Machine-learning estimates, not calculations

| Compound | Symmetry | System | Functional | Result |
|---|---|---|---|---|
| h-BN | P63/mmc | La_B-Si_B complex | ML-estimated HSE06 | binding energy for La_B(+1) + Si_B(+1) → La_B–Si_B(+2) -0.03 eV |
| α-quartz SiO2 | P3221 | As_Si substitutional defect adjacent to Cu substituting for Si | surrogate HSE06 | equilibrium binding energy at mid-gap 2.41 eV |
| 4H-SiC | - | As on C's site next to S on C's site | estimated HSE06 | fixed-charge binding energy for As_C(+1) + S_C(0) + e⁻ → As_C–S_C(0) -0.01 eV |
| 2H-WS2 | P63/mmc | P replacing a S atom paired with a Sr atom occupying a W site | ML-estimated HSE06 | complex binding energy, P_S(-1) + Sr_W(0) → P_S–Sr_W(-1) 0.58 eV |
| β-Ga2O3 | - | one Be atom in place of a host Ga atom next to an interstitial Na atom | estimated HSE06 | binding energy (positive if they attract) (Be_Ga(-1) + Na_i(+1) → Be_Ga–Na_i(0)) 1.05 eV |
| molybdenite (MoS2) | P63/mmc | Si at a site normally held by Mo and the Si_Mo substitutional defect side by side | ML-HSE06 | binding energy for all-neutral constituents 0.36 eV |
| silicon | - | extra, interstitial Be atom beside substitutional F on the Si sublattice | ML-HSE06 | binding energy for F_Si(0) + Be_i(0) → F_Si–Be_i(0) 2.08 eV |
| rock-salt MgO | - | Ge_Mg-Hf_Mg complex | ML-estimated HSE06 | binding energy (positive if they attract) (Ge_Mg(-1) + Hf_Mg(0) → Ge_Mg–Hf_Mg(-1)) 1.5 eV |
| α-quartz GeO2 | - | Ca on Ge's site next to Y on Ge's site | estimated HSE06 | neutral binding energy 1.94 eV |
| zinc-blende SiGe | - | nearest-neighbor pair of a Na_i interstitial and interstitial fluorine, an ordered alloy | surrogate HSE06 | stabilization energy of the pair in F_i(-1) + Na_i(+1) → F_i–Na_i(0) 0.56 eV |
| ferroelectric orthorhombic HfO2 | - | complex of substitutional Be on the Hf sublattice and a N_i interstitial | ML-predicted HSE06 | fixed-charge binding energy for Be_Hf(-2) + N_i(+2) → Be_Hf–N_i(0) 2.68 eV |
| HfZrO4 | Pc | La_Zr-V_Zr pair, an ordered alloy | estimated HSE06 | binding energy associated with La_Zr(-1) + v_Zr(-4) → La_Zr–v_Zr(-5) -0.14 eV |
| InGaZnO4 | P2/m | P-on-O substitution directly beside one Nb atom in place of a host Ga atom, an ordered alloy | ML-estimated HSE06 | pair binding energy (Nb_Ga(+2) + P_O(-1) → Nb_Ga–P_O(+1)) 1.05 eV |
| zinc-blende GaAs | - | Cu on the Ga site next to substitutional Sc on the Ga sublattice | ML-estimated HSE06 | binding energy at E_F = the conduction band's bottom 0.03 eV |
| monoclinic ZrO2 | P21/c | nearest-neighbour configuration of a single La atom replacing Zr and interstitial Ni | ML-estimated HSE06 | binding energy (positive if they attract) (La_Zr(-1) + Ni_i(0) → La_Zr–Ni_i(-1)) 0.34 eV |
| beta-Si3N4 | - | complex of an As_Si substitution and a vacant silicon site | ML-estimated HSE06 | binding energy (Fermi level at the valence band's top) 0.49 eV |
| wurtzite ZnO | - | complex of an In atom occupying a Zn site and a Co atom at an interstitial site | estimated HSE06 | binding energy of the neutral pair -0.61 eV |
| sinoite (Si2N2O) | - | complex of vanadium in an interstitial position and an aluminum-on-silicon substitution | ML-estimated HSE06 | binding energy (positive if they attract) (Al_Si(0) + vanadium_i(+2) → Al_Si–vanadium_i(+2)) 2.44 eV |
| fluorite CaF2 | - | F on Ca's site next to Li on Ca's site | ML-estimated HSE06 | binding energy for F_Ca(+3) + Li_Ca(-1) → F_Ca–Li_Ca(+2) 1.61 eV |
| bixbyite In2O3 | - | complex of As replacing an O atom and Y in place of one In atom | ML-estimated HSE06 | binding energy of the +1 complex 0.03 eV |
| cubic GaSb | - | O-on-Sb substitution next to Mn at an interstitial site | estimated HSE06 | equilibrium binding energy at mid-gap 1.03 eV |
| tetragonal SrTiO3 | I4/mcm | Al_Ti-C_O complex | estimated HSE06 | pair binding energy at total charge +3 0.84 eV |
| cubic diamond (C) | - | substitutional Sc on the C site paired with F on the C sublattice at nearest-neighbour distance | ML-estimated HSE06 | binding energy (positive if they attract) (between neutral defects) 6.34 eV |
| bixbyite Sc2O3 | - | nearest-neighbor pair of a C atom at an interstitial site and Zn replacing a Sc atom | ML-HSE06 | binding energy for E_F pinned at the conduction band's bottom -0.12 eV |
| Cu2O | Pn-3m | Al substituting for Cu and the I-on-O substitution on neighbouring sites | estimated HSE06 | neutral-state association energy 1.02 eV |
| hafnon (HfSiO4) | - | C_O substitution paired with strontium on the hafnium site | estimated HSE06 | reaction energy gain for C_O(+4) + Sr_Hf(-2) → C_O–Sr_Hf(+2) 3.68 eV |
| theta-Al2O3 | C2/m | Te at an O site next to a K atom at an interstitial site | ML-estimated HSE06 | binding energy (positive if they attract) (Te_O(+2) + K_i(+1) → Te_O–K_i(+3)) -0.6 eV |
| zinc-blende GaP | - | Cu_Ga-Na_Ga pair | ML-predicted HSE06 | complex binding energy for total charge -1 0.59 eV |
| sphalerite ZnSe | - | Li occupying one Zn site immediately neighbouring substitutional W on the Zn site | estimated HSE06 | complex binding energy with E_F at mid-gap 0.7 eV |
| wurtzite GaN | - | Al on the Ga site next to interstitial C | ML-predicted HSE06 | binding energy of the +1 complex 0.12 eV |
| cubic BAs | - | carbon on the arsenic site next to an extra, interstitial oxygen atom | ML-HSE06 | complex binding energy with E_F at the valence band's top 0.71 eV |
| zircon (ZrSiO4) | - | Se on O's site next to Zn on Zr's site | ML-predicted HSE06 | fixed-charge binding energy (q = +4) 2.61 eV |